Surrogate-model predictions

## zincite (ZnO), first-neighbour pair formed by interstitial Mn and an extra Li atom between lattice sites
estimated HSE06 results
remark: shallow levels aren't counted
energy of the +2/+1 transition below the conduction band bottom: 0.87 eV

## hexagonal GaN, W_Ga substitution beside oxygen on the nitrogen site
ML-HSE06 results
energy lowering upon pairing, O_N(+1) + W_Ga(+3) → O_N–W_Ga(+4): -2.09 eV

## monoclinic HfO2, Y_Hf-N_i pair
ML-HSE06 results
remark: shallow levels aren't counted
thermodynamic +2/+1 level above the valence band: 1.24 eV

## α-Al2O3, complex of a F_i interstitial and a nickel atom at an interstitial site
estimated HSE06 results
remark: shallow levels aren't counted
distance of the +3/+2 level below the conduction band: 7.7 eV